1. YZn2Al (space group Cmmm): ML-DFT (r2SCAN) formation energy -0.42 eV/atom
2. Rb2InVO4 (space group Pmn21): ML-hybrid DFT (HSE06) formation energy -1.92 eV/atom
3. K3Sr2NpSe6 (space group C2/m): ML-r2SCAN+rVV10 formation energy -1.77 eV/atom
4. S3Ta6Te2Zr3 (space group P2_1/m): ML-r2SCAN+rVV10 formation energy -0.82 eV/atom
5. ClFH7ORh3Se11 (space group Cc): ML-r2SCAN+rVV10 formation energy -0.49 eV/atom
6. B4Ca3O18Sb2Sr6 (space group C2/m): ML-DFT (r2SCAN) formation energy -2.85 eV/atom
7. Co3MnO6Zn2 (space group Imma): ML-DFT (r2SCAN) formation energy -1.47 eV/atom
8. HMgRh3 (space group Pm-3m): ML-DFT (r2SCAN) formation energy -0.23 eV/atom
9. K2LiSe4V (space group Fddd): ML-r2SCAN+rVV10 formation energy -1.21 eV/atom
10. Mo12NiP24Pd3Si8 (space group Imm2): ML-DFT (r2SCAN) formation energy -0.53 eV/atom
11. Bi3Ca2In2 (space group C222_1): ML-r2SCAN+rVV10 formation energy -0.53 eV/atom
12. IRbTe (space group C2): ML-r2SCAN+rVV10 formation energy -0.94 eV/atom
13. Ca2BiSb2 (space group P1): ML-r2SCAN+rVV10 formation energy -0.85 eV/atom
14. PuRb3Se8Y3 (space group R-3m): ML-r2SCAN+rVV10 formation energy -1.94 eV/atom
15. In2NPdPt2Y2 (space group R-3m): ML-DFT (r2SCAN) formation energy -1.01 eV/atom
16. K2TlAsBr6 (space group R-3): ML-r2SCAN+rVV10 formation energy -1.15 eV/atom